Estimated by a model fitted to DFT

GaN (gallium nitride), molybdenum–lanthanum complex (Mo<sub>Ga</sub>–La<sub>Ga</sub>) | ML-HSE06 hybrid DFT | binding energy (positive if they attract) (Fermi level at mid-gap): 0.26 eV
monoclinic HfZrO<sub>4</sub> (HZO) (No. 7), strontium–calcium complex (Sr<sub>Hf</sub>–Ca<sub>Zr</sub>), an ordered alloy | ML-estimated HSE06 hybrid DFT | binding energy (positive if they attract) (Ca_Zr(-2) + Sr_Hf(-2) → Ca_Zr–Sr_Hf(-4)): -0.56 eV
ferroelectric orthorhombic hafnia, tantalum–lutetium complex (Ta<sub>Hf</sub>–Lu<sub>Hf</sub>) | ML-estimated HSE06 hybrid DFT | binding energy (positive if they attract) (between neutral defects): 4.35 eV
4H-silicon carbide, scandium–arsenic complex (Sc<sub>C</sub>–As<sub>Si</sub>) | ML-estimated HSE06 hybrid DFT | binding energy (positive if they attract) (Fermi level at mid-gap): 1.23 eV
alpha-quartz SiO2 (P3221), Se on O's site next to a vacancy of O | estimated HSE06 hybrid DFT | binding energy (positive if they attract) (between neutral defects): 0.64 eV